None of the values below was calculated or measured; each is a machine-learned estimate of what the named method would yield. Some random noise has been added.

For the Cr(110)-on-LiTaO3(10-10) interface carrying 9.9e14 sulfur atoms per square centimetre (remark: this method failed a lab check: a work of adhesion's change between two substrates), ML-estimated r2SCAN+rVV10 gives the relaxed separation work (lower of the values for leaving the impurity on the film or on the substrate) as 0.33 J/m2.
In the case of Ga on Ge's site next to interstitial Sc in alpha-quartz GeO2 (P3121), the Eb (neutral pair from neutral constituents, positive if bound) from ML-estimated HSE is 5.73 eV.
Estimated interfacial work of separation for the Au(001)/MoB2(10-14) interface with a sheet density of 7.1e14 fluorine atoms per cm² (remark: not checked against measurements) (ML-estimated r²SCAN): 0.3 J/m2.
Entry for Ni(111) on baddeleyite-type ZrO2(111) with 10.1 atoms of sulfur per square nanometre between them (remark: this method failed a lab check: a work of adhesion's change between two substrates): ML-estimated r2SCAN+rVV10 work of separation (relaxed separated slabs minus the joined interface, per unit area, with the impurity on its preferred side) = about 0.20 J/m2.
Method: ML-estimated r²SCAN; property: interface segregation energy (referenced to the dopant inside the semiconductor, negative if the best interface site attracts it); structure: the In_Ge substitutional defect at the boundary between Ge(111) and a film of PtGe2 (CaCl2 type) (remark: an idealized interface); value: -1.0 eV.
[ML-estimated HSE] The binding energy (positive if they attract) (between neutral defects) for the Sb_{O}–Se_{O} center in baddeleyite (ZrO2) is 0.1 eV.
For an interstitial gold atom bound to a monovacancy with three Ga substituted in its first shell in diamond-cubic Ge, we find the ML-estimated HSE interstitial binding energy (relative to the existing neutral cluster and a distant neutral interstitial, positive if bound) to be 4.89 eV.
For the (Ag_i–F_i) defect complex in zinc-blende ZnSe (F-43m), the association energy (energy cost of separating the pair) for neutral defects at the ML-estimated HSE level of theory is about 2.45 eV.
For the binding energy Eb for neutral pair from neutral constituents (> 0 is attractive) of a nearest-neighbor Sc_Si–Sc_Si pair in diamond cubic Si (Fd3̄m), ML-estimated HSE yields 2.4 eV.
